Surrogate-model predictions

At the ML-predicted HSE06 level, Mn at an interstitial site adjacent to one Pt atom in place of a host Si atom in diamond cubic Si (remark: shallow levels aren't counted) shows a ε(+1/0) above the valence band maximum of 0.67 eV.

According to surrogate HSE06, substitutional I on the Si sublattice beside Be replacing a Si atom in zinc-blende SiGe (an ordered alloy) (remark: shallow levels aren't counted) has a (+1/-1) level measured from the valence band maximum of 0.71 eV.

According to ML-HSE06, S substituting for O next to interstitial Co in rutile SnO2 (remark: shallow levels aren't counted) has a +8/+5 level, VBM-referenced of 0.13 eV.

According to ML-predicted HSE06, zirconium at a zinc site beside carbon in place of one oxygen atom in B4 ZnO (remark: shallow levels aren't counted) has a (+1/0) level measured from the valence band maximum of 2.49 eV.

At the ML-predicted HSE06 level, a complex of substitutional Si on the O site and Cl at an interstitial site at nearest-neighbour separation in anatase TiO2 (remark: shallow levels aren't counted) shows a position of the +4/+3 level above the VBM of 2.73 eV.

According to ML-HSE06, the P-on-N substitution and one W atom in place of a host Ga atom side by side in wurtzite GaN (remark: shallow levels aren't counted) has a transition level for +3/+2 relative to the VBM of 1.16 eV.

At the ML-estimated HSE06 level, substitutional Sn on the Hf site paired with Se substituting for O at nearest-neighbour distance in monoclinic HfO2 (remark: shallow levels aren't counted) shows a +4/+2 charge-state transition energy above the VBM of 1.21 eV.

At the surrogate HSE06 level, the Al_Zr-Cu_i pair in HfZrO4 in Pc (an ordered alloy) (remark: shallow levels aren't counted) shows a transition level above valence band (0/-2) of 5.08 eV.

At the ML-predicted HSE06 level, the As_O-Se_O complex in alpha-quartz SiO2 in P3221 (remark: shallow levels aren't counted) shows a location of ε(0/-1) above the valence band edge of 4.21 eV.

At the ML-estimated HSE06 level, a complex of P at a Si site and the C vacancy in 4H-SiC (remark: shallow levels aren't counted) shows an energy of the +3/+2 transition above the valence band top of 0.67 eV.

According to ML-estimated HSE06, Mo on Sr's site next to interstitial H in tetragonal SrTiO3 (remark: shallow levels aren't counted) has a +3/+2 charge-state transition energy above the VBM of 2.45 eV.

At the ML-predicted HSE06 level, the Be_Si-S_O complex in zircon-type HfSiO4 (remark: shallow levels aren't counted) shows a transition level for +2/0 relative to the VBM of 2.15 eV.